Neural-network predictions for real and hypothetical materials (not simulated directly)

## Ru₆Sr₄O₁₈Br in I23, #197
ML-DFT-r2SCAN results
estimated bandgap: 0.00 eV

## ordered GeSe₀.₅Te₀.₅ in P2₁/m, #11, (110)-oriented surface
ML-r²SCAN+rVV10 results
surface energy per unit area: 0.31 J/m^2

## TiC(100)–ML GaSe interface
ML-r²SCAN+rVV10 with HSE06 band edges results
remark: this method failed a lab check
Ec − EF at the interface: 1.04 eV

## ZrSr₄O₆ in R3̄c, #167, absolute temperature 300 K
ML-DFT-r2SCAN results
κL (isotopically pure): 2.56 W m⁻¹ K⁻¹

## GaN(0001̄)–VRh interface
ML-r²SCAN with HSE06 band edges results
remark: this method failed a lab check
Ec − EF at the interface: 0.63 eV

## C₁₀H₁₄Bi₂O₆ in C2, #5
ML-r²SCAN+rVV10 results
effective mass (holes): 2.62 m_e

## C10H12FeN4O6 in P-1
ML-r²SCAN+rVV10 results
estimated bandgap: 0.63 eV

## Be₄ZnSe₅ in P2₁, #4, (101̄)-oriented surface
ML-r²SCAN+rVV10 results
surface energy per unit area: 0.60 J/m^2

## Zn₇Ag₅Sr in Imm2, #44
ML-DFT-r2SCAN results
estimated bandgap: 0.00 eV

## Be₂MgSb₆Se₈S₄ in Pnma, #62, absolute temperature 300 K
ML-r²SCAN+rVV10 results
κL (isotopically pure): 1.16 W m⁻¹ K⁻¹

## stack of two CaPS₃ monolayers
ML-r²SCAN+rVV10 results
remark: this method failed a lab check
separation energy per unit area: 0.203 J/m^2

## ScLaO₃ in Pnma, #62, neutral point defect V_O, under oxygen-rich conditions
ML-DFT-r2SCAN results
energy of formation: 7.00 eV

## FeCuAg₂O₄ in P2/m, #10, (001)-oriented surface
ML-r²SCAN+U results
ionisation energy: 4.95 eV

## amorphous Ge29S62Se9
ML-DFT-r2SCAN results
remark: a learned potential made the glass
static dielectric constant: 5.83

## amorphous Zr₀.₆₃Pb₀.₂₉Ba₀.₀₈O₁.₆₃
ML-r²SCAN with HSE06's shift results
remark: a learned potential made the glass; this method failed a lab check
estimated Tauc optical gap: 3.60 eV

## Y₆GeSb₂Hf₃ in C2/m, #12
ML-r²SCAN+rVV10 results
shear modulus G: 41.4 GPa

## In0.875Ga0.125As/In0.9375Al0.0625As0.375P0.625 on InP(001)
ML-HSE06 + spin-orbit coupling results
remark: this method failed a lab check
valence band lineup (In₀.₈₇₅Ga₀.₁₂₅As measured from In₀.₉₃₇₅Al₀.₀₆₂₅As₀.₃₇₅P₀.₆₂₅): 0.36 eV

## Al₆Cu₄Si₂Ni₁₇ in I4/mmm, #139
ML-DFT-r2SCAN results
K0: 195 GPa

## ErAlTe₃ in P2₁/m, #11, (101̄)-oriented surface, from the bulk band edges
ML-DFT-HSE06 results
remark: 4f levels left out
ionisation energy: 5.63 eV

## NbAs(101)/SiS₂(100) stack
ML-r²SCAN+rVV10 with HSE06 band edges results
remark: this method failed a lab check
Ec − EF at the interface: 1.50 eV

## Y₈TePt₂S₃N in Pmma, #51
ML-DFT-r2SCAN results
resistivity ρ at 300 K: 103 uOhm cm

## RbErO₂(101̄4)/ZnTiO₃(0001) stack
ML-r²SCAN+rVV10 results
remark: this method failed a lab check
work of separation per unit area: 1.33 J/m^2

## Ga₂Pt₈Te in P4/mmm, #123, (112)-oriented surface
ML-DFT-r2SCAN results
work function φ: 5.04 eV

## Ag2GaBS4 in I-4, V on B's site, in the growth that favours it most
ML-r²SCAN with HSE06 band edges results
remark: further charges may be stable
formation energy with the Fermi level at midgap: 0.85 eV

## Zr₂ScNaS₆ in P3̄1m, #162
ML-DFT-r2SCAN results
K0: 30.8 GPa

## CoYB₄ in Pbam, #55
ML-r²SCAN, quasi-harmonic to first order results
average linear CTE at room temperature (r2SCAN): 6.8 ppm/K

## fluorine in palladium at 600 K
ML-DFT-r2SCAN results
grain-boundary segregation free energy ΔG_seg: -0.70 eV

## PmIn3 in P2/m, (100) surface
ML-DFT-r2SCAN results
surface energy per unit area: 0.81 J/m^2

## CdCu₂GeTe₂Se₂ in Fmm2, #42, point defect F_Se, growth conditions giving the lowest defect formation energy
ML-r²SCAN+rVV10 with HSE06 band edges results
remark: further charges may be stable
formation energy with the Fermi level at midgap: 1.50 eV

## NiAl(110)/LiNbO₃(112̄0) (lithium niobate type)
ML-r²SCAN+rVV10 results
remark: this method failed a lab check
interface separation energy: 1.09 J/m^2

## Au(111)/BaI₂(001) stack
ML-r²SCAN+rVV10 with HSE06 band edges results
remark: this method failed a lab check
Ec − EF at the interface: 2.21 eV

## a-Al₂O₃ covered by largely disordered IrPt
ML-DFT-r2SCAN results
remark: a learned potential made the glass; this method failed a lab check
effective work function: 5.46 eV